Approximate values: calculated results with some random noise added.

Note that the approximate HSE06 metastable transition level below conduction band (-1/-2) for a vacancy–Si defect pair (V_{Hf}–Si_{Hf}) in HfO2 (Pca2_1, no. 29) (remark: the host may rearrange around Si_Hf–v_Hf(-2)) is 4.48 eV.
According to approximate HSE06, the metastable transition level below conduction band (0/-1) for As on Si's site next to interstitial O in 4H-SiC (P63mc) equals 2.05 eV.
Approximate HSE06 metastable transition level below conduction band (+2/+1) for a H–Hf defect pair (H_{i}–Hf_{Al}) in theta-Al2O3: 1.06 eV.
For a vacancy–B defect pair (V_{N}–B_{Si}) in Si2N2O (Cmc2_1, no. 36) (remark: B_Si–v_N can rearrange into a lower defect), the metastable transition level below conduction band (0/-1) expected from approximate HSE06 is 1.33 eV.
